Calculated results with some random noise added

approximate r2SCAN gives P_i^+5 in Al2O3 (corundum) (remark: r2SCAN's barrier changed by +0.91 eV from the smaller supercell to the larger, so it may not be converged in the cell's size) a kinetic barrier to long-range diffusion (in all three dimensions) of 3.7 eV.
approximate HSE06 gives the nearest-neighbour pair of a vacancy left by a missing O atom and the La_Zr substitutional defect in monoclinic ZrO2 (remark: the host may rearrange around La_Zr(+2)) a binding energy when E_F lies at the host's own trapped hole's level of 0.32 eV.
approximate HSE06 gives a single Si atom replacing Hf adjacent to one F atom in an interstitial position in monoclinic HfO2 (P21/c) (remark: the host may rearrange around Si_Hf–F_i(0); Si_Hf–F_i can rearrange into a lower defect) a transition level above valence band (0/-1) of 1.74 eV.
approximate HSE06 predicts that the As_N-C_Ga complex in wurtzite GaN (P63mc) (remark: As_N–C_Ga(+5) may not be converged; As_N–C_Ga can rearrange into a lower defect) has a CBM-referenced depth of ε(+5/+3) of 3.27 eV.
approximate HSE06 gives a complex of an Ag_Zn substitution and magnesium in place of one zinc atom in wurtzite ZnO a binding energy (positive if they attract) (Fermi level at mid-gap) of -0.03 eV.
approximate HSE06 gives the Ga interstitial directly beside N at a site normally held by O in beta-Ga2O3 (remark: N_O–Ga_i(+4) may not be converged) a stabilization energy of the pair in N_O(+1) + Ga_i(+3) → N_O–Ga_i(+4) of -0.3 eV.
approximate HSE06 gives Te at a site normally held by Si adjacent to F at an interstitial site in diamond cubic Si a binding energy of the neutral pair of 1.95 eV.
approximate HSE06 gives a complex of the As-on-Si substitution and Ge occupying one Si site at nearest-neighbour separation in α-quartz SiO2 (P3221) a binding energy (positive if they attract) (between neutral defects) of -0.37 eV.